{"formula": "crystalline Mn3NbN4 on amorphous ZrO2", "xc": "ML-r²SCAN", "remark": "a learned potential made the glass; this method failed a lab check", "WF_eff [eV]": 3.90}
{"formula": "CoLu on top of amorphous HfO₂", "xc": "ML-r²SCAN", "remark": "a learned potential made the glass; this method failed a lab check", "WF_eff [eV]": 3.38}
{"formula": "Ir₃Ni on top of amorphous Al₂O₃", "xc": "ML-r²SCAN", "remark": "a learned potential made the glass; this method failed a lab check", "WF_eff [eV]": 4.89}
{"formula": "ScZr on top of amorphous SiO₂", "xc": "ML-r²SCAN", "remark": "a learned potential made the glass; this method failed a lab check", "WF_eff [eV]": 3.42}
{"formula": "crystalline MoRu on top of amorphous ZrO₂, interfacial oxygen 4.5 nm⁻²", "xc": "ML-r²SCAN", "remark": "a learned potential made the glass; this method failed a lab check", "WF_eff [eV]": 4.49}
{"formula": "largely disordered HfNi on top of amorphous Al₂O₃", "xc": "ML-r²SCAN", "remark": "a learned potential made the glass; this method failed a lab check", "WF_eff [eV]": 3.65}
{"formula": "Lu3Ca on amorphous HfO2 with 4.5 O/nm² between them", "xc": "ML-r²SCAN", "remark": "a learned potential made the glass; this method failed a lab check", "WF_eff [eV]": 3.30}
{"formula": "crystalline TaTi on amorphous Al2O3", "xc": "ML-r²SCAN", "remark": "a learned potential made the glass; this method failed a lab check", "WF_eff [eV]": 3.81}
{"formula": "Nb₃Be on top of amorphous HfO₂", "xc": "ML-r²SCAN", "remark": "a learned potential made the glass; this method failed a lab check", "WF_eff [eV]": 3.75}
{"formula": "crystalline Ta₃Be on top of amorphous ZrO₂", "xc": "ML-r²SCAN", "remark": "a learned potential made the glass; this method failed a lab check", "WF_eff [eV]": 3.70}
{"formula": "AlFe on top of amorphous Al₂O₃, interfacial oxygen 7 nm⁻²", "xc": "ML-r²SCAN", "remark": "a learned potential made the glass; this method failed a lab check", "WF_eff [eV]": 4.06}
{"formula": "crystalline TaNbC₂ on top of amorphous HfO₂", "xc": "ML-r²SCAN", "remark": "a learned potential made the glass; this method failed a lab check", "WF_eff [eV]": 4.00}
{"formula": "crystalline ZrAlN₂ on top of amorphous Al₂O₃", "xc": "ML-r²SCAN", "remark": "a learned potential made the glass; this method failed a lab check", "WF_eff [eV]": 3.11}
{"formula": "OsRu on top of amorphous HfSiO₄", "xc": "ML-r²SCAN", "remark": "a learned potential made the glass; this method failed a lab check", "WF_eff [eV]": 4.67}
{"formula": "crystalline W₃Ni on top of amorphous HfO₂", "xc": "ML-r²SCAN", "remark": "a learned potential made the glass; this method failed a lab check", "WF_eff [eV]": 4.06}
{"formula": "Ir3W on amorphous ZrO2 with 2 O/nm² between them", "xc": "ML-r²SCAN", "remark": "a learned potential made the glass; this method failed a lab check", "WF_eff [eV]": 4.73}
{"formula": "crystalline Tc on top of amorphous HfSiO₄", "xc": "ML-r²SCAN", "remark": "a learned potential made the glass; this method failed a lab check", "WF_eff [eV]": 4.53}
{"formula": "crystalline MoZrC2 on amorphous SiO2", "xc": "ML-r²SCAN", "remark": "a learned potential made the glass; this method failed a lab check", "WF_eff [eV]": 3.94}
{"formula": "Hf3Zr on amorphous ZrO2", "xc": "ML-r²SCAN", "remark": "a learned potential made the glass; this method failed a lab check", "WF_eff [eV]": 3.70}
{"formula": "VZr on top of amorphous Al₂O₃", "xc": "ML-r²SCAN", "remark": "a learned potential made the glass; this method failed a lab check", "WF_eff [eV]": 3.63}
{"formula": "NiSc on top of amorphous HfO₂", "xc": "ML-r²SCAN", "remark": "a learned potential made the glass; this method failed a lab check", "WF_eff [eV]": 3.41}
{"formula": "NiZr on top of amorphous HfSiO₄", "xc": "ML-r²SCAN", "remark": "a learned potential made the glass; this method failed a lab check", "WF_eff [eV]": 3.94}
{"formula": "Ca₃W on top of amorphous HfO₂", "xc": "ML-r²SCAN", "remark": "a learned potential made the glass; this method failed a lab check", "WF_eff [eV]": 3.25}
{"formula": "Zn₃Sc on top of amorphous SiO₂", "xc": "ML-r²SCAN", "remark": "a learned potential made the glass; this method failed a lab check", "WF_eff [eV]": 3.69}